Estimated by a model fitted to DFT

[surrogate r²SCAN+rVV10] I4/mmm CsAuCl3(112) on F-43m GaSb(110): work of separation W_sep = 0.75 J/m²
[surrogate r²SCAN+rVV10] rhombohedral GaF3(11-20) covered by hexagonal AuSn(10-10) (remark: this method failed a lab check: work of separation): work of separation W_sep = 0.48 J/m²